ML-HSE06 gives Ca₃Sc₁₀C₇Br₂₀ (Fmm2) an estimated Eg of 1.03 eV. ML-HSE06 predicts that Al₂SnCl₈ (C2/c) has an estimated Eg of 4.94 eV.